Estimates for ideal, clean interfaces

CoSi(100) on top of Ir3Ge7(100) was studied in surrogate r2SCAN+rVV10, where its separation work equals 2.55 J/m².
Within surrogate r2SCAN+rVV10, CrB(021) on top of AuSn4(001) is found to have a separation work of 2.86 J/m².